Estimates, from a fitted model

# ML-estimated bulk modulus [GPa]
P3C4, 34.3
P-3m1 CdAl2Ge2, 65
N3Si0.29Ge0.71C2, 49.7
Ca5Pd1.2Ni0.8, 31.9
Sc0.5Zr1.53F2.47, 93
Te3PbO7 (Pbca, orthorhombic), 37.0
Ni2H3O4, 67
Ba0.01Cd0.99O (Fm-3m, cubic), 147
Sr3As2, 39.4
Zr6RuS2, 133
Yb3TeCl3O5, 68
Y2SiIrO7, 177
Ho6Ge21As7 (P4/mbm, tetragonal), 77
Al6N5, 205
Au0.19Pd0.81Te2, 63
EuPd, 57